Surrogate-model predictions

polar orthorhombic HfO2, empty Hf lattice site and Mn occupying one Hf site side by side by ML-HSE06 (remark: shallow levels aren't counted) => transition level above valence band (-1/-2) 1.99 eV
4H-SiC, Mg on the Si sublattice directly beside the B-on-C substitution by ML-estimated HSE06 (remark: shallow levels aren't counted) => +1/0 level, VBM-referenced 0.43 eV
θ-Al2O3, Cu on Al's site next to I on O's site by surrogate HSE06 => defect-pair binding energy for Cu_Al(0) + I_O(+2) → Cu_Al–I_O(+2) 1.89 eV
Sc2O3 (Ia-3), Nb migration by the interstitial mechanism, bixbyite, charge +1 by ML-r2SCAN => hopping barrier for long-range diffusion 2.11 eV
bixbyite In2O3, nearest-neighbour pair of Cl occupying one O site and Re occupying one In site by ML-predicted HSE06 => pair binding energy at total charge +4 -1.34 eV
2H-AlN, complex of the Fe_Al substitutional defect and one C atom in place of a host N atom at nearest-neighbour separation by ML-HSE06 (remark: shallow levels aren't counted) => +4/+1 level below the conduction band minimum 5.04 eV
InP, vacancy-mediated W_In (V_In partner) in the 0 charge state, zinc-blende by ML-predicted r2SCAN => migration energy 2.1 eV
rutile SnO2 (P42/mnm), first-neighbour pair formed by C on the O sublattice and Sb on the Sn sublattice by ML-predicted HSE06 => binding energy (positive if they attract) (between neutral defects) 1.65 eV
rhombohedral LaAlO3 (R-3c), nearest-neighbor pair of yttrium on the aluminum site and a Si_La substitution by surrogate HSE06 => binding energy (positive if they attract) (Si_La(+1) + Y_Al(0) → Si_La–Y_Al(+1)) 0.57 eV
MgO (Fm-3m), In-on-Mg substitution with the F-on-O substitution as its nearest neighbour by ML-estimated HSE06 => binding energy for F_O(+1) + In_Mg(+1) → F_O–In_Mg(+2) -0.64 eV
monoclinic ZrO2, nearest-neighbour configuration of Na on the Zr sublattice and O at a site normally held by Zr by ML-predicted HSE06 (remark: shallow levels aren't counted) => location of ε(+1/0) above the valence band edge 1.1 eV
GeO2 (P42/mnm), interstitial Nb atoms in charge state +3, rutile by estimated r2SCAN => migration energy 1.88 eV
alpha-quartz SiO2 (P3221), C on Si's site next to Re on Si's site by estimated HSE06 => energy lowering upon pairing, C_Si(0) + Re_Si(0) → C_Si–Re_Si(0) 0.84 eV
HfSiO4 (I41/amd), I on O's site next to interstitial H by estimated HSE06 (remark: shallow levels aren't counted) => 0/-2 level below the conduction band minimum 0.99 eV
wurtzite GaN (P63mc), 1NN complex of Li on the Ga sublattice with one Hf atom in place of a host Ga atom by ML-estimated HSE06 => Fermi-level-dependent binding energy at mid-gap 1.19 eV
orthorhombic Si2N2O, Ti in place of one Si atom next to an extra, interstitial Fe atom by estimated HSE06 (remark: shallow levels aren't counted) => transition level below conduction band (0/-1) 2.05 eV